Provenance: each value below was estimated by a machine-learned model emulating the named method, and none was calculated or measured. Some random noise has been added.

We report the surrogate r2SCAN meta-GGA work of separation after relaxation for the titanium nitride (001)/tantalum nitride (11-20) (ε-TaN type) boundary decorated with H at a dose of 5.1e14 cm^-2 (remark: not checked against measurements) as 0.37 J m-2.
In the surrogate r2SCAN meta-GGA description of CuAu(101) on rock salt-structured lithium fluoride (001) with B at a coverage of 0.67 ML trapped beneath the film (remark: not checked against measurements), the relaxed work of separation (impurity left on the energetically preferred surface) is 0.1 J m-2.
For the chromium(110)-on-α-MoB-structured tungsten monoboride (112) interface carrying 7.8 atoms/nm² of Cr (remark: not checked against measurements), the work of separation expected from surrogate r2SCAN meta-GGA is 3.78 J m-2.
When wurtzite-structured gallium nitride (10-10) covered first with 3.0 atoms of B per square nanometre and then with iridium(111) (remark: this method failed its lab check) is treated with surrogate r2SCAN+rVV10, the separation energy per unit area (after relaxation, impurity kept on the side that minimizes the energy) is about 3.0 J m-2.
Within the surrogate r2SCAN+rVV10 approximation, the impurity-modified work of separation for the AgMg(110)/TiSi-terminated Mn5Si3-structured pentatitanium trisilicide (10-11) stack with 4.9e14 atoms/cm² of P between the layers (remark: this method has passed no lab check, and failed one on pairs that react) takes the value about 1.54 J m-2.
The work of adhesion (energy per area to part the interface into relaxed surfaces, leaving the impurity where the energy is lower) that surrogate r2SCAN+rVV10 assigns to a film of gold(111) on Pd-terminated delafossite-structured PdCoO2(0001) with O at 8.3 atoms per nm² at the interface (remark: this method has passed no lab check, and failed one on pairs that react) is 0.86 J m-2.
Modelling an overlayer of zinc(0001) on CrB-structured tantalum monoboride (111) with Mn at a coverage of 3/4 ML at the buried interface (remark: not checked against measurements) with surrogate r2SCAN meta-GGA, one finds that the work of separation after relaxation is 3.3 J m-2.
The surrogate r2SCAN+rVV10 number for the relaxed separation work (lower of the values for leaving the impurity on the film or on the substrate) of the titanium nitride (001)/CrB-structured vanadium monoboride (111) interface with 2.9e14 F atoms per square centimetre (remark: this method has passed no lab check, and failed one on pairs that react) is 1.2 J m-2.
For reference, the surrogate r2SCAN+rVV10 relaxed film-substrate work of separation for lithium niobate-structured lithium tantalate (10-10) coated with gold(001), with 12.8 atoms/nm² of Al at the boundary (remark: this method failed a lab check: a work of adhesion's change between two substrates) is about 1.7 J m-2.
With the surrogate r2SCAN meta-GGA functional, the work of separation (relaxed, with the impurity staying on whichever surface gives the lower energy) for iron(110) in contact with Hf-terminated orthorhombic perovskite-structured strontium hafnate (010) across an interface containing S at 6.8 atoms per nm² (remark: not checked against measurements) works out to 0.3 J m-2.
Estimated interfacial work of separation for the titanium nitride (001)/rhenium diboride-structured rhenium diboride (11-20) boundary decorated with 6.2 atoms of F per square nanometre (remark: not checked against measurements) (surrogate r2SCAN meta-GGA): about 0.3 J m-2.
Question: For lithium(110) in contact with anti-CdI2-structured tantalum hemicarbide (0001) across an interface containing Cl at a coverage of 1/3 ML (remark: this method has passed no lab check, and failed one on pairs that react), what is the work of separation after relaxation in surrogate r2SCAN+rVV10? Answer: 1.8 J m-2.
Entry for an overlayer of tin(100) on δ-MoN-structured molybdenum mononitride (0001) with 2.6e14 atoms/cm² of O at the buried interface (remark: not checked against measurements): surrogate r2SCAN meta-GGA relaxed interfacial work of separation = about 1.2 J m-2.
We consider platinum(001) deposited over 2/3 ML of F on titanium dioxide (100) (rutile type) (remark: not checked against measurements), for which the surrogate r2SCAN meta-GGA relaxed work of adhesion is 0.9 J m-2.
The short answer is that the surrogate r2SCAN meta-GGA work of adhesion (energy per area to part the interface into relaxed surfaces, leaving the impurity where the energy is lower) for barium(110) in contact with anti-CdI2-structured tantalum hemicarbide (01-11) across an interface containing B at 1.88 monolayer coverage (remark: not checked against measurements) is 2.51 J m-2.
